Estimates for ideal, clean interfaces

ML-r²SCAN+rVV10 gives P41212 Ti5Si4(100) on Fm-3m CaTe(100) (remark: this method failed a lab check: work of separation) an ideal work of separation (W_sep) of 1.09 J/m^2.
ML-r²SCAN+rVV10 predicts that tetragonal Ca₄P₂O (001)/cubic CdO (100) has an ideal work of separation (W_sep) of 1.18 J/m^2.
ML-r²SCAN+rVV10 gives rhombohedral KLaTe₂ (0001)/orthorhombic Cs₂Se₃ (110) an ideal work of separation (W_sep) of 0.4 J/m^2.
ML-r²SCAN+rVV10 predicts that cubic Ag (100)/cubic Mo₃Ge (110) has an ideal work of separation (W_sep) of 2.8 J/m^2.